Estimates for ideal, clean interfaces

[ML-estimated r2SCAN+rVV10] hexagonal NbN(10-10)/AgInO2(01-12) interface (remark: this method failed a lab check: work of separation): W_sep = 1.2 J/m^2
[ML-estimated r2SCAN+rVV10] P63/mcm Nb5N6(0001) on Fm-3m LaN(100) (remark: this method failed a lab check: work of separation): W_sep = 1.94 J/m^2